Surrogate-model predictions for possibly hypothetical materials (not simulated directly)

Ni4Mg4Sb3As (R-3m) by ML-r2SCAN+rVV10 (remark: without LO-TO splitting) => maximum zone-center phonon frequency (no LO-TO splitting) 276 cm-1
Al24Zn8SbP31 (R3m) by ML-r2SCANh => formation energy per atom -0.67 eV per atom
Cr7Se8 (C2/m), (001) facet by ML-r2SCAN meta-GGA => work function φ 4.70 eV
Al6PtLu17O36 (P1) by ML-HSE06 hybrid DFT => predicted bandgap 2.57 eV
PbTiO3/La0.5Y0.5Ga0.25Sc0.75O3 heterojunction on SrSnO3(001) by an ML model of a dielectric-dependent hybrid with spin–orbit coupling (remark: this method failed a lab check) => valence band offset of the first layer with respect to the second layer 1.14 eV
Cd7Ba5As8 (P21) by ML-r2SCAN+rVV10 => formation energy per atom -0.89 eV per atom
amorphous Al2O3 covered by Ga, with 2 O/nm² at the interface by ML-r2SCAN meta-GGA (remark: a learned potential made the glass) => unrelaxed W_sep 1.55 J m-2
TaTiGeC (P-6m2) by ML-r2SCAN meta-GGA => bulk modulus 194 GPa
body-centered cubic vanadium, dilute solid solution of molybdenum by ML-r2SCAN meta-GGA => heat of solution with respect to the pure elemental solute -0.25 eV
orthorhombic TlI(010)/rhombohedral B(10-11) by ML-r2SCAN+rVV10 with HSE06 band edges => valence band offset of the film with respect to the substrate -1.23 eV
cubic LaPd3(111) on a SnSe(100) (Pnma) substrate by ML-r2SCAN+rVV10 (remark: this method failed a lab check) => work of interfacial separation 1.29 J m-2
amorphous HfO2 covered by largely disordered La3Pt, with 2 O/nm² at the interface by ML-r2SCAN meta-GGA (remark: a learned potential made the glass; this method failed a lab check) => WF_eff 3.32 eV
CaSrP2I2O8 (C2/m) by ML-r2SCAN+rVV10 => formation energy per atom -2.34 eV per atom
Sr4Al6O12Te (I-43m) by ML-r2SCAN meta-GGA => static εr 9.4
tetragonal Th2N2Te(102) on a hexagonal Ti3Al(10-10) substrate by ML-r2SCAN+rVV10 (remark: this method failed a lab check) => work of interfacial separation 2.13 J m-2
1L BiOBr on a VSe2 electrode by ML-r2SCAN+rVV10 with HSE06 band edges (remark: this method failed a lab check) => n-type Schottky barrier 0.34 eV